| Formula | Space group | Theory | Remark | Result |
|---|---|---|---|---|
| trigonal Mg3O2 (magnesium oxide) | P3m1, no. 156 | ML-r2SCAN | - | estimated E_gap 0.00 eV |
| orthorhombic GdAlO3(001)/tetragonal CuGaSe2(101) interface | - | ML-r2SCAN+rVV10 with HSE06 band edges | 4f levels left out | ΔE_v (GdAlO3 relative to CuGaSe2) -2.82 eV |
| amorphous Bi0.09As0.15Se0.76 | - | ML-r2SCAN+D3 | a learned potential made the glass | estimated E_g excluding tail states 1.41 eV |
| Al3Sc(111) on YF3(111) (β-YF3 structure) | - | ML-r2SCAN+rVV10 with HSE06 band edges | - | Schottky barrier height for electrons 3.38 eV |